Values estimated by a neural network for materials that may not exist

We ran ML-DFT (r2SCAN) on Ni3RuAl4 (P4/mmm) and found that its colour CIELAB (L*) is 74.5. When hexagonal NiSr5Y3 (P-62m) is calculated with ML-DFT (r2SCAN), the colour CIELAB (L*) is 78.8. We ran ML-DFT (r2SCAN) on orthorhombic Al16Co12Fe3Zn5 (Cmmm) and found that its colour CIELAB (L*) is 75.6. We ran ML-DFT (r2SCAN) on HfTa2Sn (P21/m) and found that its colour CIELAB (L*) is 76.3. When orthorhombic GaPdRuSiSr (Imm2) is calculated with ML-DFT (r2SCAN), the colour CIELAB (L*) is 76.4. We ran ML-DFT (r2SCAN) on cubic AlMnPV (F-43m) and found that its colour CIELAB (L*) is 77.0. We ran ML-DFT (r2SCAN) on monoclinic AgLa2Pt2 (C2/c) and found that its colour CIELAB (L*) is 73.3. We ran ML-r2SCAN+rVV10 on monoclinic P3YZr (C2/m) and found that its colour CIELAB (L*) is 70.7.